Learned estimates of DFT results for materials that may not exist (not first-principles results)

With ML-r²SCAN, we obtain for Al2SiO5 (I41/amd) an energy offset between the first and second valence bands of 0.042 eV.

With ML-r2SCAN+rVV10, we obtain for K2PbGeCl6 (C2) an energy offset between the first and second valence bands of 1.599 eV.

Calculations on Sr3NbAs3O (Pnma) with ML-r2SCAN+rVV10 yield an energy offset between the first and second valence bands of 0.002 eV.

Calculations on Ti3PtO7 (I4/mmm) with ML-r²SCAN yield an energy offset between the first and second valence bands of 0.028 eV.

Calculations on SrSnN2 (R-3m) with ML-r²SCAN yield an energy offset between the first and second valence bands of 0.006 eV.

With ML-r2SCAN+rVV10, we obtain for BaCaLa2S7 (Pbcn) an energy offset between the first and second valence bands of 0.001 eV.

With ML-r²SCAN, we obtain for Ba2BTaO6 (I4/m) an energy offset between the first and second valence bands of 0.005 eV.

With ML-r2SCAN+rVV10, we obtain for TlLiPbCl4 (P21/c) an energy offset between the first and second valence bands of 0.045 eV.